# ML estimates for materials that may not exist

Compound	Theory	Remark	Work of separation [J/m²]
Bi(0001) on VB(101) (CrB structure)	ML-r2SCAN+rVV10	this method failed a lab check	1.39